Estimated by a model fitted to DFT

crystal & method & remark & work of separation [J/m²] \\
\hline
rhombohedral PdCoO$_2$(0001)/B20 PdGa(100) interface & ML-r²SCAN+rVV10 & - & 3.99 \\
tetragonal TiGa$_3$(112)/orthorhombic perovskite NaMgF$_3$(001) interface & ML-r²SCAN+rVV10 & this method failed a lab check: work of separation & 0.63 \\
Im-3m Li(110) on Pnma Ni2Si(100) & ML-r²SCAN+rVV10 & - & 2.31 \\
Pm-3m ScPt(110) on P4132 Ta3Al2C(110) & ML-r²SCAN+rVV10 & - & 3.31 \\
Y(0001) on YB-ended YB2(11−21) (aluminium diboride structure) & ML-r²SCAN+rVV10 & this method has passed no lab check, and failed one on pairs that react & 2.79 \\
orthorhombic CaAg(111)/tetragonal Ta$_2$Ni(101) interface & ML-r²SCAN+rVV10 & - & 2.51 \\
MoSi2-type TaNi$_2$(110)/orthorhombic Ta$_5$B$_6$(111) interface & ML-r²SCAN+rVV10 & - & 4.79 \\
Pn-3m Cu2O(110) on Fd-3m C(110) & ML-r²SCAN+rVV10 & - & 2.72 \\